{"compound": "triclinic Cu2Y7As7P7Se7", "space_group": "P1", "method": "ML-r2SCAN+rVV10", "widest phonon gap [cm-1]": 31}
{"compound": "HfSiGeO6", "space_group": "P-31c", "method": "ML-r2SCAN meta-GGA", "widest phonon gap [cm-1]": 17}
{"compound": "monoclinic AuEuO2", "space_group": "C2/m", "method": "ML-r2SCAN meta-GGA", "widest phonon gap [cm-1]": 78}
{"compound": "monoclinic PbCuSiP3", "space_group": "Cm", "method": "ML-r2SCAN meta-GGA", "widest phonon gap [cm-1]": 51}